# Neural-network predictions for materials that may not exist

## orthorhombic K2Bi3 intermetallic (space group Fmmm, No. 69)
ML-r2SCAN+rVV10 results
energy of formation including the spin-orbit interaction: -0.39 eV atom⁻¹